Values estimated by a neural network for known or invented materials.

Formula & Symmetry & Method & Estimated gap slope with log volume [eV] \\
\hline
As2S3 & P21/m & ML-r2SCAN+rVV10 & 1.43 \\